ML-r2SCAN meta-GGA gives Li$_{2}$CuSn$_{2}$ intermetallic (space group I4$_{1}$/amd, tetragonal) a total magnetic moment per atom of 0.000 μB per atom.
ML-r2SCAN meta-GGA gives Ti$_{2}$CrPt intermetallic (space group P4/mmm, tetragonal) a resistivity scaling figure of merit ρλ for the best axis of 9.7 ×10⁻¹⁶ Ω m².
ML-r2SCAN with HSE06's shift gives amorphous Sn$_{0.46}$Al$_{0.36}$Zn$_{0.18}$O$_{1.64}$ (remark: a learned potential made the glass; this method failed a lab check) an optical constant n at 633 nm of 1.928.
ML-r2SCAN meta-GGA predicts that chromium indium gallium boride (Cr$_{9}$In$_{12}$Ga$_{3}$B$_{14}$) (space group P$\bar{4}$3m, cubic) has a zero-point vibrational energy (ZPVE) of 58.4 meV/atom.